# Values estimated by a neural network for known or invented materials

Calculations on hexagonal Sm(0001) on top of orthorhombic GeS(100) with ML-r2SCAN+rVV10 with HSE06 band edges (remark: this method failed a lab check; 4f levels left out) yield an n-type Schottky barrier height of 0.5 eV.
With ML-r2SCAN meta-GGA, we obtain for As2 Ni1 Ti1 (P6₃/mmc) a shear modulus of 65 GPa.
Calculations on Ba5 Hg1 O66 Ta24 (C2) with ML-r2SCAN meta-GGA yield an estimated band gap of 3.1 eV.
Calculations on Fe2 Pt1 Ta3 (Fd3̄m) with ML-DFT (PBEsol) yield a shear modulus of 86 GPa.
With ML-HSE06 + SOC, we obtain for In0.5625Ga0.4375As/GaP0.125Sb0.875 on InP(001) (remark: this method failed a lab check) a conduction band discontinuity ΔEc (positive if higher in GaP₀.₁₂₅Sb₀.₈₇₅) of 0.8 eV.
Calculations on H3 O6 Sr2 V1 (P6̄2m) with ML-r2SCAN meta-GGA yield an εs of 10.
Calculations on As1 Ce1 Np1 O1 (P2₁) with ML-r2SCAN+rVV10 yield a formation energy from the elements of -2.3 eV atom⁻¹.
Calculations on the (211) surface plane of ordered Hf₂.₅Zr₂.₅Ga₃ (Amm2) with ML-r2SCAN meta-GGA yield a surface formation energy of 1.9 J/m^2.
With ML-r2SCAN meta-GGA, we obtain for F13 K5 Zr2 (C2/m) an average electron effective mass of 9 mₑ.
With ML-r2SCAN+rVV10, we obtain for La1 Na1 Sr2 Te4 (P2/m) an average electron effective mass of 0.5 mₑ.
With ML-r2SCAN meta-GGA, we obtain for Ag2 O24 Pu3 Rb4 Ti3 (I4̄m2) an estimated band gap of 0.3 eV.
With ML-r2SCAN+D4, we obtain for Y2Ni2I (P63/mmc) a formation energy from the elements of -0.7 eV atom⁻¹.
With ML-r2SCAN meta-GGA, we obtain for 45.4TiO₂-33ZnO-18.6BaO-3.1Ta₂O₅ glass (mol%) (remark: a learned potential made the glass) a static dielectric constant of 19.
With ML-r2SCAN+rVV10, we obtain for the tetragonal CuAu(101)/cubic BaTe(100) interface (remark: this method failed a lab check) a work of separation of 1.0 J/m^2.
With ML-r2SCAN+rVV10, we obtain for Rh(111)/AlN(112̄0) (remark: this method failed a lab check) a work of separation of 2.4 J/m^2.
With ML-r2SCAN+rVV10, we obtain for Al3 As5 Cd1 Sn1 (P1) an estimated band gap of 1.3 eV.
With ML-r2SCAN+rVV10, we obtain for the hexagonal Zn(0001)/double perovskite Ca₃WO₆(101̄) interface (remark: this method failed a lab check) a work of separation of 0.8 J/m^2.
With ML-r2SCAN meta-GGA, we obtain for Al with Sn in solid solution (900 K) a GB segregation free energy of -0.6 eV.
Calculations on FrAmCl3 (I4/mcm) with ML-HSE06 hybrid DFT yield an estimated band gap of 2.2 eV.
With ML-r2SCAN meta-GGA, we obtain for dilute-limit Au incorporation in Mn (P4₁32) a heat of solution ΔH_sol from the pure element of -0.3 eV.
Calculations on the CdSTe (31.25% Te)–AlGaSb (18.75% Al) heterointerface on a (110) Zn₀.₀₆₂₅Cd₀.₉₃₇₅Te substrate with ML-HSE06 + SOC (remark: this method failed a lab check) yield a conduction band discontinuity ΔEc (positive if higher in Al₀.₁₈₇₅Ga₀.₈₁₂₅Sb) of 0.4 eV.
Calculations on As on S's site in NbS3 (P-1) with ML-HSE06 hybrid DFT (remark: further charges may be stable) yield a (0/-) defect level above the top of the valence band of 0.9 eV.
With ML-DFT (PBEsol), we obtain for Li8Mn7Ru (P-6m2) a shear modulus of 28 GPa.
With ML-r2SCAN meta-GGA, we obtain for a dilute Te solute in W (Im-3m) a heat of solution ΔH_sol from the pure element of 3.3 eV.